# Approximate values from a learned model for materials that may not exist

| compound | symmetry | case | theory | result |
|---|---|---|---|---|
| KNaO5SmTa | P1, No. 1 | T = 300 K | ML-r²SCAN | κ_L (isotopically pure) 2.23 W/(m·K) |
| Mo(110)/ThO2(110) (fluorite structure) | - | - | ML-r2SCAN+rVV10 with HSE06 band edges | n-type SBH 2.20 eV |
| Cu5La2Mn12 | Pmma, No. 51 | - | ML-r²SCAN | plasma frequency 1.65 eV |
| Hf2Ga3 on H-terminated diamond(111) | - | - | ML-r²SCAN | areal energy density of the interface 0.63 J/m^2 |
| As3HNRh3Tm2(001) surface | I4/mmm, No. 139 | - | ML-r²SCAN | E_vac − E_F 3.48 eV |
| As7Cr6Cs4Ga3Ni12 | Amm2, No. 38 | - | ML-r²SCAN | estimated band gap 0.00 eV |
| FePd3Al2O10 | P21 | - | ML-HSE06, on the structure from r2SCAN+U | high-frequency dielectric constant ε_∞ 7.84 |
| C13H11Br2IO | I4mm | - | ML-r2SCAN+rVV10 | estimated band gap 3.28 eV |
| Cl5Rb2Tb(011) surface | Pnma, No. 62 | - | ML-r²SCAN | surface formation energy 0.19 J/m^2 |
| RhBi2/ZnO(10-10) contact | - | - | ML-r²SCAN | areal energy density of the interface 1.11 J/m^2 |
| Zr2Zn2N | P-3m1 | (0001) surface | ML-r²SCAN | E_vac − E_F 4.40 eV |
| Bi2GaP3Pt7(116) surface | I-4m2, No. 119 | - | ML-r²SCAN | surface formation energy 0.91 J/m^2 |